Surrogate-model predictions

Formula  Method  Remark  Work of separation [J m-2]
bcc vanadium (111)/cubic cesium hexachloroplatinate (100) stack  surrogate r2SCAN+rVV10  this method failed a lab check: work of separation  0.62
Pm-3m LaSn3(110) on P21/c Pt5Se4(001)  surrogate r2SCAN+rVV10  -  1.85